Task: estimate the ML-r2SCAN with HSE06 band edges result for Pd2Ga on c-BN(001) (remark: this method failed a lab check).
Answer: hole barrier height 2.43 eV

Task: estimate the ML-r2SCAN with HSE06 band edges result for a film of YH2 on Si(001), with C segregation (remark: this method failed a lab check).
Answer: hole barrier height 0.91 eV

Task: estimate the ML-r2SCAN with HSE06 band edges result for a film of MoAl5 on InAs(001) (remark: this method failed a lab check).
Answer: hole barrier height 0.76 eV

Task: estimate the ML-r2SCAN with HSE06 band edges result for a film of WNi4 on AlAs(001) (remark: this method failed a lab check).
Answer: hole barrier height 1.02 eV